Rough figures, taken from calculations and perturbed at random

wurtzite GaN, complex of zinc in place of one gallium atom and a gallium interstitial | approximate HSE06 (remark: Zn_Ga–Ga_i(+2) has rearranged away from the named sites) | binding energy (Fermi level at the valence band's top) 3.64 eV